Surrogate-model predictions

Compound; Space group; Case; Method; Remark; Result
α-quartz SiO2; -; Ca occupying one Si site next to Ca on the Si sublattice; ML-estimated HSE06; -; binding energy when E_F lies at the valence band's top 0.93 eV
bulk 2H-WS2; -; Ga on the W sublattice directly beside H at an interstitial site; ML-HSE06; shallow levels aren't counted; thermodynamic 0/-1 level above the valence band 0.07 eV
cuprite Cu2O; -; C on Cu's site next to Ga on O's site; ML-predicted HSE06; -; binding energy (attraction positive) for C_Cu(0) + Ga_O(-1) → C_Cu–Ga_O(-1) 1.97 eV
wurtzite BeO; P63mc; boron substituting for beryllium paired with barium at a beryllium site; ML-estimated HSE06; -; pair binding energy at total charge -4 1.36 eV
hexagonal La2O3; -; nearest-neighbour pair of a single N atom replacing O and interstitial N; ML-estimated HSE06; shallow levels aren't counted; +1/0 charge-state transition energy above the VBM 2.53 eV
monoclinic ZrO2; -; K_Zr substitution beside Ca replacing a Zr atom; ML-predicted HSE06; -; binding energy evaluated at the conduction band's bottom -0.84 eV
ceria (CeO2); -; 1NN complex of F substituting for O with the Ca-on-Ce substitution; estimated HSE06; shallow levels aren't counted; +1/-1 level below the conduction band minimum 2.65 eV
diamond; -; O_C with a neighbouring V_C in the -1 charge state; ML-estimated r2SCAN; -; rate-limiting migration barrier 5.62 eV
alpha-Al2O3; R-3c; interstitial O atom adjacent to Cu at an interstitial site; ML-predicted HSE06; -; complex binding energy, Cu_i(+1) + O_i(-2) → Cu_i–O_i(-1) 1.38 eV
wurtzite GaN; -; Ba on Ga's site next to Y on Ga's site; ML-HSE06; -; stabilization energy of the pair in Ba_Ga(0) + Y_Ga(0) → Ba_Ga–Y_Ga(0) 0.12 eV
anatase TiO2; -; Ta_Ti-Mn_i pair; ML-HSE06; -; binding energy of the complex formed via Ta_Ti(+1) + Mn_i(+3) → Ta_Ti–Mn_i(+4) -0.23 eV
crystalline InGaZnO4, with Ga and Zn ordered in rows; -; Ba on Ga's site next to Mg on Zn's site; ML-predicted HSE06; -; complex binding energy, Ba_Ga(-1) + Mg_Zn(0) → Ba_Ga–Mg_Zn(-1) 0.03 eV
zircon-type HfSiO4; -; single W atom replacing Hf and C substituting for Hf side by side; ML-HSE06; -; binding energy (positive if they attract) (C_Hf(0) + W_Hf(+1) → C_Hf–W_Hf(+1)) 0.71 eV
YF3; Pnma; +5 state of Nb(i), orthorhombic; surrogate r2SCAN; -; migration barrier 2.49 eV
bulk 2H-MoS2; -; P_Mo-F_i complex; ML-HSE06; -; binding energy (attraction positive) for P_Mo(-1) + F_i(-1) → P_Mo–F_i(-2) -0.23 eV
zinc-blende GaP; -; nearest-neighbour pair of substitutional Y on the Ga site and the Cl_P substitutional defect; estimated HSE06; -; energy released by the reaction Cl_P(+1) + Y_Ga(0) → Cl_P–Y_Ga(+1) 0.42 eV